Formula; Symmetry; Theory; Remark; Largest spin moment within a sphere [μB]
cobalt vanadium platinum oxide CoVPt2O6; Cmmm; ML-r²SCAN+U; -; 2.63
zirconium manganese gallium carbide Zr2Mn4Ga3C3; C2/c; ML-r²SCAN; -; 2.43
TiMoIr22Rh22C12; Cmme; ML-r²SCAN; -; 0.34
strontium cobalt magnesium nitride Sr2CoMgN; P4/mmm; ML-r²SCAN; -; 1.31
Ta2Co3O2F14; P-1; ML-r²SCAN+U+rVV10; -; 3.05
Os3FeGa4 intermetallic; P4/mmm; ML-r²SCAN; -; 2.77
Mn7Al2Ge2F; I4/mmm; ML-r²SCAN; -; 3.66
DySc4Al2Co4 intermetallic; Pmm2; ML-r²SCAN; 4f moments left out; 1.23
Sr2Ni(SeO3)2Pa2; P21/c; ML-r²SCAN+U; -; 1.52
Ru3Zn intermetallic; Cmmm; ML-r²SCAN; -; 0.48
Y2CaCrO6; P-1; ML-r²SCAN+U; -; 1.63
Ta4MnTe2Se6; R-3; ML-r²SCAN+rVV10; -; 4.24
La4Y3ZnCo2Rh2; P-3m1; ML-r²SCAN; -; 0.89
SrFePO5; C2/c; ML-r²SCAN+U; -; 3.84
CaCu2Ga2 intermetallic; P4/nmm; ML-r²SCAN; -; 0.25
Au8H16CuF6N4O4V; P2/c; ML-r²SCAN+rVV10; -; 1.07
calcium manganese phosphide Ca3MnP3; P63/m; ML-r²SCAN; -; 3.17
IrPtZn intermetallic; Imm2; ML-r²SCAN; -; 0.37
yttrium ruthenium oxide Y3RuO7; Cmcm; ML-r²SCAN; -; 1.52
CaMnZr2O6; R3; ML-r²SCAN+U; -; 4.27
TiCrIr2 intermetallic; P4/mmm; ML-r²SCAN; -; 2.88
Hf2Al6Cr6Fe3Rh; C2/c; ML-r²SCAN; -; 2.60
barium manganese palladium oxide Ba2MnPdO6; P-6m2; ML-r²SCAN+U; -; 2.54
copper rhodium oxide CuRh2O4; Fd-3m; ML-r²SCAN; -; 0.47
Hf3Al14Ga7Co21B4; P63/mmc; ML-r²SCAN; -; 0.73
vanadium chromium zinc carbide V2Cr4Zn3C3; C2/c; ML-r²SCAN; -; 1.47
Ca6Co2Pt intermetallic; Immm; ML-r²SCAN; -; 1.55
cobalt manganese oxide CoMn5O12; C2/m; ML-r²SCAN+U; -; 2.81
scandium cobalt nitride Sc5Co2N; I4/mcm; ML-r²SCAN; -; 0.99
strontium gallium molybdenum oxide SrGa2MoO6; C2/c; ML-r²SCAN+U; -; 1.09
Cr2Fe2IrRh; P4/n; ML-r²SCAN; -; 3.04
La2Y2Cu7AsP5; Immm; ML-r²SCAN; -; 0.22